Within ML-HSE06 + spin-orbit coupling, In0.3125Al0.6875As0.75P0.25/GaAs0.5625Sb0.4375 on In0.5Al0.5As0.3125P0.6875(110) (remark: this method failed a lab check) is found to have a CBO (GaAs₀.₅₆₂₅Sb₀.₄₃₇₅ relative to In₀.₃₁₂₅Al₀.₆₈₇₅As₀.₇₅P₀.₂₅) of -0.15 eV.
In0.8125Al0.125Ga0.0625As/In0.9375Ga0.0625P on In0.875Al0.125As(001) was studied in ML-HSE06 + spin-orbit coupling (remark: this method failed a lab check), where its CBO (In₀.₉₃₇₅Ga₀.₀₆₂₅P relative to In₀.₈₁₂₅Al₀.₁₂₅Ga₀.₀₆₂₅As) equals 0.30 eV.
Within ML-HSE06 + spin-orbit coupling, In₀.₅Al₀.₃₁₂₅Ga₀.₁₈₇₅As/Al₀.₅Ga₀.₅As₀.₃₇₅Sb₀.₆₂₅, strained to GaSb (110) (remark: this method failed a lab check) is found to have a CBO (Al₀.₅Ga₀.₅As₀.₃₇₅Sb₀.₆₂₅ relative to In₀.₅Al₀.₃₁₂₅Ga₀.₁₈₇₅As) of 0.72 eV.
In₀.₂₅Al₀.₇₅As₀.₁₂₅P₀.₈₇₅/Si₁₋ₓGeₓ (x = 0.84375), strained to Ge (110) was studied in ML-HSE06 + spin-orbit coupling (remark: this method failed a lab check), where its CBO (Si₀.₁₅₆₂₅Ge₀.₈₄₃₇₅ relative to In₀.₂₅Al₀.₇₅As₀.₁₂₅P₀.₈₇₅) equals -0.01 eV.